Interstitial sulfur (Sᵢ) in Ti₂K₂S₇ in Imma was studied in ML-DFT-HSE06 (remark: further charges may be stable), where its (+/0) level's depth below the conduction band minimum equals 1.63 eV.